Output of a DFT surrogate:

Formula & Space group & Case & Theory & Remark & Result \\
\hline
TiPdAgIn intermetallic & F-43m, #216 & - & ML-DFT (r2SCAN) & - & plasma frequency 3.25 eV \\
As(0001)/1L-Sb2Te3 contact & - & - & ML-r2SCAN+rVV10 with HSE06 band edges & this method failed a lab check & Schottky barrier height for electrons -0.11 eV \\
Ti4Mo3Co intermetallic & R-3m, #166 & (11-20) surface & ML-DFT (r2SCAN) & - & WF 4.46 eV \\
Sr8Y12Te3C6S9 & R32 & - & ML-DFT (PBEsol) & - & bulk modulus 74 GPa \\
face-centered cubic Ag(100) on top of tetragonal SnO2(100) & - & - & ML-r2SCAN+rVV10 & this method failed a lab check & separation work 1.05 J m⁻² \\
DyAl3Cl12 & P3112 & - & ML-r2SCAN+rVV10 & - & effective mass (holes) 23.1 m_e \\
amorphous Si77La15B8 oxynitride with 33% N & - & - & ML-r2SCAN+rVV10 & a learned potential made the glass & elastic modulus 102 GPa \\
CaPdGa3 intermetallic & I4mm, #107 & (100) surface & ML-DFT (r2SCAN) & - & surface formation energy 0.97 J m⁻² \\
hexagonal Ti(0001) on top of hexagonal La10Si8O3(10-10) & - & - & ML-r2SCAN+rVV10 & this method failed a lab check & separation work 2.93 J m⁻² \\
cubic CaS(100) on a monoclinic ZrO2(11-1) substrate & - & - & ML-r2SCAN+rVV10 with HSE06 band edges & - & ΔE_v (CaS relative to ZrO2) 1.93 eV \\
In2SnSe (indium tin selenide) & I-42d, #122 & Mg incorporated on the In sublattice, in the growth regime where the defect forms most readily & ML-r2SCAN+rVV10 with HSE06 band edges & further charges may be stable & defect formation energy E^f for a mid-gap Fermi level 1.48 eV \\
amorphous Y42B30Si28 oxide & - & - & ML-r2SCAN+rVV10 & a learned potential made the glass & elastic modulus 85 GPa \\
Y2In4S9 (yttrium indium sulfide) & P-3c1, #165 & native In interstitial, in the growth regime where the defect forms most readily & ML-r2SCAN with HSE06 band edges & further charges may be stable & defect formation energy E^f for a mid-gap Fermi level -0.29 eV \\
In0.4375Ga0.5625As0.0625P0.9375/In0.5Al0.375Ga0.125P heterojunction, (001) orientation, at the in-plane lattice constant of GaAs & - & - & ML-HSE06 + spin-orbit coupling & this method failed a lab check & ΔE_v (In0.4375Ga0.5625As0.0625P0.9375 relative to In0.5Al0.375Ga0.125P) 0.25 eV \\
Cd2Al2Te5 & C2 & - & ML-hybrid DFT (HSE06) & - & estimated band-gap energy 2.33 eV \\
indium in platinum at 400 K & - & - & ML-DFT (r2SCAN) & - & grain-boundary segregation free energy ΔG_seg -0.22 eV \\
cubic InSb(110) on a cubic BN(110) substrate & - & - & ML-r2SCAN+rVV10 with HSE06 band edges & - & ΔE_v (InSb relative to BN) 2.72 eV \\
RhPt5 intermetallic & C2/m, #12 & (112) surface & ML-r2SCAN+rVV10 & - & surface formation energy 2.10 J m⁻² \\
Ta(110) deposited on ZnAl2O4(001) (spinel structure) & - & - & ML-r2SCAN+rVV10 with HSE06 band edges & - & Schottky barrier height for electrons 1.91 eV \\
monolayer SnS2 on Co(0001) & - & - & ML-r2SCAN+rVV10 & - & unrelaxed interfacial cleavage energy 3.56 J m⁻² \\
Ta2WCo2Ni2 & I4/mmm & (105) surface & ML-DFT (r2SCAN) & - & surface formation energy 2.82 J m⁻² \\
Br3ClH2U2 & P3m1, #156 & - & ML-r2SCAN+rVV10 & - & estimated band-gap energy 0.87 eV \\
Pmmn Cu3Sn(001) on P42/mnm FeGa3(001) & - & - & ML-r2SCAN+rVV10 with HSE06 band edges & this method failed a lab check & Schottky barrier height for electrons 0.44 eV \\
LuMnAlGe & Cmcm & - & ML-DFT (r2SCAN) & - & heat of formation -0.52 eV atom⁻¹ \\